At the ML-r²SCAN level, BePd/AlGaN2(0001) shows an interfacial energy per unit area (γ_int) of 0.67 J/m^2. At the ML-r²SCAN level, Mg2Er/InAs(001) shows an interfacial energy per unit area (γ_int) of -1.17 J/m^2. According to ML-r²SCAN, Sc5Si3/Si(110), with Ga segregated at the interface has an interfacial energy per unit area (γ_int) of 0.57 J/m^2. At the ML-r²SCAN level, Hf5Si3/ZnO(10-10) shows an interfacial energy per unit area (γ_int) of -1.69 J/m^2. According to ML-r²SCAN, Er2Pt on Cd2SeTe(001) has an interfacial energy per unit area (γ_int) of -1.22 J/m^2. At the ML-r²SCAN level, ErS/Si(110), with Sb segregated at the interface shows an interfacial energy per unit area (γ_int) of 0.70 J/m^2. According to ML-r²SCAN, Ba/AlGaAs2(001) has an interfacial energy per unit area (γ_int) of -1.98 J/m^2. According to ML-r²SCAN, ScPd2Ga/diamond(110) has an interfacial energy per unit area (γ_int) of 3.94 J/m^2. At the ML-r²SCAN level, NiGa/BP(001) shows an interfacial energy per unit area (γ_int) of 1.13 J/m^2. According to ML-r²SCAN, TiCr2 on O-terminated diamond(111) has an interfacial energy per unit area (γ_int) of -5.57 J/m^2. According to ML-r²SCAN, ZrAl3/CdSe(000-1) has an interfacial energy per unit area (γ_int) of 0.44 J/m^2. At the ML-r²SCAN level, Mg3La/BeTe(001) shows an interfacial energy per unit area (γ_int) of -0.87 J/m^2. At the ML-r²SCAN level, PtGa2/4H-SiC(000-1) shows an interfacial energy per unit area (γ_int) of 1.59 J/m^2. At the ML-r²SCAN level, Ca5Sb3/N-terminated diamond(111) shows an interfacial energy per unit area (γ_int) of 3.63 J/m^2. At the ML-r²SCAN level, TiN on Ga2AsSb(001) shows an interfacial energy per unit area (γ_int) of 1.68 J/m^2. At the ML-r²SCAN level, MoIr3/ZnS(110) shows an interfacial energy per unit area (γ_int) of 1.93 J/m^2. According to ML-r²SCAN, ZrIr3 on 4H-SiC(000-1) has an interfacial energy per unit area (γ_int) of 1.22 J/m^2. According to ML-r²SCAN, PtSn4/Ge(111) has an interfacial energy per unit area (γ_int) of 0.56 J/m^2. At the ML-r²SCAN level, PdSn on Ga2AsSb(001) shows an interfacial energy per unit area (γ_int) of 0.67 J/m^2. According to ML-r²SCAN, LaC2/InAlP2(110) has an interfacial energy per unit area (γ_int) of -0.38 J/m^2. According to ML-r²SCAN, TaPt3/ZnO(0001) has an interfacial energy per unit area (γ_int) of 1.17 J/m^2. At the ML-r²SCAN level, Y3Ge5/AlP(001) shows an interfacial energy per unit area (γ_int) of 0.16 J/m^2. According to ML-r²SCAN, NbS/c-BN(001) has an interfacial energy per unit area (γ_int) of 3.35 J/m^2. At the ML-r²SCAN level, ZrSi2/BAs(110) shows an interfacial energy per unit area (γ_int) of 0.78 J/m^2. At the ML-r²SCAN level, LaGa2/GaAs(110) shows an interfacial energy per unit area (γ_int) of 0.31 J/m^2. According to ML-r²SCAN, Sc3FeC4/β-Ga2O3(001) has an interfacial energy per unit area (γ_int) of -2.90 J/m^2. At the ML-r²SCAN level, YIn3/InGaP2(001) shows an interfacial energy per unit area (γ_int) of 0.08 J/m^2. At the ML-r²SCAN level, Sb/GaP(110) shows an interfacial energy per unit area (γ_int) of 0.67 J/m^2. At the ML-r²SCAN level, YIr/O-terminated diamond(111) shows an interfacial energy per unit area (γ_int) of -5.65 J/m^2. At the ML-r²SCAN level, CoSi/AlSb(001) shows an interfacial energy per unit area (γ_int) of 1.54 J/m^2. According to ML-r²SCAN, YGa/GaP(110) has an interfacial energy per unit area (γ_int) of -0.50 J/m^2. At the ML-r²SCAN level, HfMo2/α-Ga2O3(0001) shows an interfacial energy per unit area (γ_int) of -3.31 J/m^2.